Approximate values: calculated results with some random noise added.

The approximate DFT (r2SCAN) prediction for the bulk-to-interface segregation energy ΔE_seg (GaAs bulk reference) of Sn_Ga or Sn_In at the In₀.₅Ga₀.₅P/GaAs(001) interface (at a coverage of 1.56 × 10¹⁴ atoms cm⁻²) is about -0.06 eV.
At the approximate DFT (r2SCAN) level, the vacancy–solute binding energy (positive values indicate attraction) for vanadium migration by the vacancy mechanism in Ti (P63/mmc, hcp, on Ti's site, paired with a vacancy of Ti) (remark: The search reached its limit of time before it had tried every likely hop, so a lower path is likelier than usual) is -0.01 eV.
With the approximate DFT (r2SCAN) functional, the binding energy of the complex (> 0 is attractive) for (Mg(Ga)-Te(P))⁰ formed from Mg(Ga)⁻¹ + Te(P)⁺¹ for a Te–Mg defect pair (Te(P)–Mg(Ga)) in gallium phosphide works out to 0.4 eV.
Evaluating the p-type SBH for Fm-3m YSb(100) on P63/mmc BaAgP(10-10) (remark: this method failed a lab check: a barrier's change between two metals on one substrate) with approximate r2SCAN+rVV10 with HSE06 band edges gives about 0.07 eV.
The table lists the approximate hybrid DFT (HSE06) barrier to long-range migration in three dimensions for Mn migration by the interstitial mechanism in Si (Fd-3m, diamond-cubic, charge +1, unpaired electrons: 4) as about 0.73 eV.
The approximate hybrid DFT (HSE06) number for the binding energy of the complex (> 0 is attractive) for neutral defects of an O–P defect pair (Oᵢ–P(Ge)) in zinc blende SiGe (ordered mixed crystal) is about 0.2 eV.
Here the (+2/0) transition level above the valence band for a Ga–B defect pair (Ga(Mg)–B(Mg)) in magnesium oxide is given by approximate DFT (r2SCAN) as 4.0 eV.
With approximate r2SCAN (Ansatz, unrelaxed), the change in electron Schottky barrier height for the in-film P-on-Si substitution with 7 Ti and 1 Si neighbours at the a-Ti₀.₅₀Si₀.₅₀-on-Si contact (site 12, wide sample 1) is -0.01 eV.
The short answer is that the approximate hybrid DFT (HSE06) (+2/+1) double donor level below the conduction band for a vacancy–Fe defect pair (V(O)–Fe(Ti)) in antiferrodistortive strontium titanate (remark: sensitive to the host's soft mode; the perfect host can distort, which the reference lacks) is about 2.0 eV.
